Estimated by a model fitted to DFT

At the ML-estimated r²SCAN+rVV10 level, RhTe(10-10) deposited on CoPt(101) shows an interfacial work of separation of 1.67 J m⁻².
According to ML-estimated r²SCAN+rVV10, Pt(111) deposited on YbSi2(10-11) has an interfacial work of separation of 4.06 J m⁻².
At the ML-estimated r²SCAN+rVV10 level, P6/mmm CoSn(10-10) on Cmcm SrSn(111) shows an interfacial work of separation of 1.64 J m⁻².
At the ML-estimated r²SCAN+rVV10 level, P63mc CdSe(10-10) on Pnma CuSbS2(001) shows an interfacial work of separation of 0.45 J m⁻².
According to ML-estimated r²SCAN+rVV10, ScAl3(100) deposited on HfSe3(001) (remark: this method failed a lab check: work of separation) has an interfacial work of separation of 1.18 J m⁻².
According to ML-estimated r²SCAN+rVV10, HfTe5(010) deposited on YOF(01-12) (remark: this method failed a lab check: work of separation) has an interfacial work of separation of 0.27 J m⁻².
At the ML-estimated r²SCAN+rVV10 level, P63/mmc Mg(0001) on F-43m CuI(100) (remark: this method failed a lab check: work of separation) shows an interfacial work of separation of 0.51 J m⁻².
At the ML-estimated r²SCAN+rVV10 level, YbSi2(11-20) deposited on PdCoO2(01-15) shows an interfacial work of separation of 3.11 J m⁻².
According to ML-estimated r²SCAN+rVV10, Nb(110) deposited on Ga2Te5(100) (remark: this method failed a lab check: work of separation) has an interfacial work of separation of 2.28 J m⁻².
According to ML-estimated r²SCAN+rVV10, YPt2(110) deposited on Li2S(110) (remark: this method failed a lab check: work of separation) has an interfacial work of separation of 1.32 J m⁻².
According to ML-estimated r²SCAN+rVV10, NiB(010) deposited on VB(010) has an interfacial work of separation of 5.96 J m⁻².
According to ML-estimated r²SCAN+rVV10, Mg(0001) deposited on ZrPtGe(100) has an interfacial work of separation of 2.16 J m⁻².
At the ML-estimated r²SCAN+rVV10 level, R-3m MoB2(10-14) on Fm-3m RbF(100) (remark: this method failed a lab check: work of separation) shows an interfacial work of separation of 0.61 J m⁻².
At the ML-estimated r²SCAN+rVV10 level, Pd4Se(100) deposited on VIr3(110) shows an interfacial work of separation of 4.46 J m⁻².
At the ML-estimated r²SCAN+rVV10 level, Sr2TiO4(001) deposited on AlN(10-10) shows an interfacial work of separation of 1.39 J m⁻².
According to ML-estimated r²SCAN+rVV10, Cmcm ScGe(010) on Cmcm TlI(111) (remark: this method failed a lab check: work of separation) has an interfacial work of separation of 0.58 J m⁻².
At the ML-estimated r²SCAN+rVV10 level, Ti2AlC(0001) deposited on Nb3Sn(110) shows an interfacial work of separation of 3.91 J m⁻².
At the ML-estimated r²SCAN+rVV10 level, the Cd(0001)/RuB2(210) interface (remark: this method has passed no lab check, and failed one on pairs that react) shows an interfacial work of separation of 1.92 J m⁻².
According to ML-estimated r²SCAN+rVV10, P63/mmc Re(10-10) on P-3m1 Ta2C(01-11) has an interfacial work of separation of 5.38 J m⁻².
According to ML-estimated r²SCAN+rVV10, Pt3Sn(111) on TiO2(110) (rutile structure) (remark: this method failed a lab check: a work of adhesion's change between two substrates) has an interfacial work of separation of 0.88 J m⁻².
At the ML-estimated r²SCAN+rVV10 level, MoB2(10-11) deposited on TiS2(0001) (remark: this method failed a lab check: work of separation) shows an interfacial work of separation of 2.03 J m⁻².
According to ML-estimated r²SCAN+rVV10, P-62m TaN(11-20) on Pm-3m PrHg(100) has an interfacial work of separation of 3.07 J m⁻².
At the ML-estimated r²SCAN+rVV10 level, Mg2Si(110) deposited on ZnSe(110) shows an interfacial work of separation of 0.73 J m⁻².
At the ML-estimated r²SCAN+rVV10 level, the Fe(110)/ZrN(110) interface (remark: this method has passed no lab check, and failed one on pairs that react) shows an interfacial work of separation of 3.79 J m⁻².